These calculated values have been blurred a little, so none is exact.

In this work, the hole barrier from the first layer into the second for In0.625Al0.375As/In0.9375Ga0.0625P on In0.9375Ga0.0625P(001) at the approximate HSE06 with spin–orbit coupling level is about 0.42 eV.
The hole barrier from the first layer into the second for β-Al1.5Ga0.5O3/β-Al0.5Ga1.5O3 on β-AlGaO3(001) (remark: this method failed a lab check: barrier for holes), according to approximate dielectric-dependent hybrid with spin–orbit coupling, is -0.10 eV.
Evaluating the hole barrier from the first layer into the second for a Si<sub>0.5625</sub>Ge<sub>0.4375</sub>/Si<sub>0.40625</sub>Ge<sub>0.59375</sub> heterostructure on Si<sub>0.5</sub>Ge<sub>0.5</sub>(001) with approximate HSE06 with spin–orbit coupling gives about -0.2 eV.
Result for an AlP<sub>0.125</sub>Sb<sub>0.875</sub>/Zn<sub>0.875</sub>Mg<sub>0.125</sub>Te heterostructure on InAs(110), approximate HSE06 with spin–orbit coupling level, hole barrier from the first layer into the second: about 0.40 eV.
If approximate HSE06 with spin–orbit coupling is used for an AlAs<sub>0.6875</sub>Sb<sub>0.3125</sub>/In<sub>0.375</sub>Ga<sub>0.625</sub>As heterostructure on InP(001), the resulting hole barrier from the first layer into the second is about -0.20 eV.
The approximate HSE06 with spin–orbit coupling functional places the hole barrier from the first layer into the second for an In<sub>0.6875</sub>Ga<sub>0.3125</sub>As<sub>0.8125</sub>Sb<sub>0.1875</sub>/InAs heterostructure on GaSb(110) at about 0.17 eV.
Based on approximate HSE06 with spin–orbit coupling, the hole barrier from the first layer into the second for a Hg<sub>0.1875</sub>Mg<sub>0.8125</sub>Se<sub>0.9375</sub>Te<sub>0.0625</sub>/CdS<sub>0.5</sub>Te<sub>0.5</sub> heterostructure on GaSb(110) is estimated at -0.64 eV.
Result for In0.6875Al0.3125As0.6875Sb0.3125/Al0.875Ga0.125As0.1875Sb0.8125 on InAs(001), approximate HSE06 with spin–orbit coupling level, hole barrier from the first layer into the second: -0.2 eV.
Checked the approximate HSE06 with spin–orbit coupling hole barrier from the first layer into the second for an In<sub>0.5</sub>Ga<sub>0.5</sub>As/InAs<sub>0.4375</sub>P<sub>0.5625</sub> heterostructure on InP(001) and got 0.27 eV.
The hole barrier from the first layer into the second obtained with approximate HSE06 with spin–orbit coupling for a Zn<sub>0.0625</sub>Cd<sub>0.9375</sub>Se<sub>0.9375</sub>Te<sub>0.0625</sub>/MgS<sub>0.625</sub>Se<sub>0.0625</sub>Te<sub>0.3125</sub> heterostructure on InP(001) is about 0.5 eV.
Entry for an In<sub>0.5625</sub>Al<sub>0.4375</sub>As<sub>0.1875</sub>P<sub>0.75</sub>Sb<sub>0.0625</sub>/Ge heterostructure on GaAs(110): approximate HSE06 with spin–orbit coupling hole barrier from the first layer into the second = -0.92 eV.
